# Predictions of a model fitted to DFT for possibly hypothetical materials (not simulated directly)

[ML-r²SCAN] Al2SnTe (#122): isotopically pure average lattice thermal conductivity at 300 K (r2SCAN, BTE) = 18.6 W/(m·K)